At the ML-r2SCAN+rVV10 level, C2/m CoGe (110) deposited on Pn3̄m Cu₂O (110) (remark: this method failed a lab check) shows an interface separation energy of 2.3 J m-2. According to ML-r2SCAN+rVV10, Fm3̄m Pd (100) deposited on P6₃/mmc BN (0001) (remark: this method failed a lab check) has an interface separation energy of 0.7 J m-2. At the ML-r2SCAN+rVV10 level, Pm-3m ScPt3(100) on Fm-3m ScB12(100), fit 4 (remark: this method failed a lab check) shows an interface separation energy of 4.4 J m-2. At the ML-r2SCAN+rVV10 level, Im3̄m Ta (111) deposited on F4̄3m AlP (110) (remark: this method failed a lab check) shows an interface separation energy of 2.9 J m-2. At the ML-r2SCAN+rVV10 level, P6̄m2 TaN (101̄1) deposited on Fm3̄m PbF₂ (110) (remark: this method failed a lab check) shows an interface separation energy of 2.7 J m-2. According to ML-r2SCAN+rVV10, Fm3̄m HoAs (100) deposited on R3m ScSe (0001) (remark: this method failed a lab check) has an interface separation energy of 1.8 J m-2. According to ML-r2SCAN+rVV10, I4/mmm Ba₂ZrO₄ (110) deposited on I4/mmm TiH₂ (101) (remark: this method failed a lab check) has an interface separation energy of 1.3 J m-2. At the ML-r2SCAN+rVV10 level, P3̄m1 Mg₃Sb₂ (101̄1) deposited on R3̄ Y₆WO₁₂ (011̄2) (remark: this method failed a lab check) shows an interface separation energy of 1.4 J m-2. According to ML-r2SCAN+rVV10, P3̄1m BaSb₂O₆ (101̄1) deposited on P6₃mc GaN (101̄0) (remark: this method failed a lab check) has an interface separation energy of 1.6 J m-2. At the ML-r2SCAN+rVV10 level, Fm-3m Al(111) on Cmcm ZrSi2(010) (remark: this method failed a lab check) shows an interface separation energy of 2.7 J m-2. At the ML-r2SCAN+rVV10 level, P21/m HfTe3(001) on Pm-3m HoMg(110), fit 2 (remark: this method failed a lab check) shows an interface separation energy of 1.7 J m-2. According to ML-r2SCAN+rVV10, R-3m CdCN2(01-12) on P63/mmc MoS2(0001) (remark: this method failed a lab check) has an interface separation energy of 0.4 J m-2.